compound; functional; remark; effective work function of the metal on the dielectric [eV]
CrZr on a-ZrO₂; ML-r²SCAN; "a learned potential made the glass; this method failed a lab check"; 3.7
MnW on a-Al₂O₃; ML-r²SCAN; "a learned potential made the glass; this method failed a lab check"; 4.1
Ba3Cd on amorphous ZrO2; ML-r²SCAN; "a learned potential made the glass; this method failed a lab check"; 3.5
technetium on a-HfSiO₄; ML-r²SCAN; "a learned potential made the glass; this method failed a lab check"; 4.3
SnRu on a-SiO₂; ML-r²SCAN; "a learned potential made the glass; this method failed a lab check"; 4.3
Mg₃Ba on a-HfO₂, with 4.5 interfacial O atoms per nm²; ML-r²SCAN; "a learned potential made the glass; this method failed a lab check"; 3.3
crystalline Nb₃ScN₄ on a-Al₂O₃; ML-r²SCAN; "a learned potential made the glass; this method failed a lab check"; 3.5
CaLa on a-HfO₂; ML-r²SCAN; "a learned potential made the glass; this method failed a lab check"; 3.2
crystalline NbBe on amorphous ZrO2 with 2 O/nm² between them; ML-r²SCAN; "a learned potential made the glass; this method failed a lab check"; 3.7
crystalline HfTiN2 on amorphous HfSiO4; ML-r²SCAN; "a learned potential made the glass; this method failed a lab check"; 3.8
crystalline Hf3TaN4 on amorphous HfSiO4; ML-r²SCAN; "a learned potential made the glass; this method failed a lab check"; 4.9
RhRu on amorphous Al2O3; ML-r²SCAN; "a learned potential made the glass; this method failed a lab check"; 4.6
crystalline OsNb on a-HfSiO₄, with 2 interfacial O atoms per nm²; ML-r²SCAN; "a learned potential made the glass; this method failed a lab check"; 4.6
ZrGa on amorphous ZrO2; ML-r²SCAN; "a learned potential made the glass; this method failed a lab check"; 3.8
LuAl on a-Al₂O₃; ML-r²SCAN; "a learned potential made the glass; this method failed a lab check"; 3.5
largely disordered Y₃Ca on a-HfSiO₄; ML-r²SCAN; "a learned potential made the glass; this method failed a lab check"; 3.6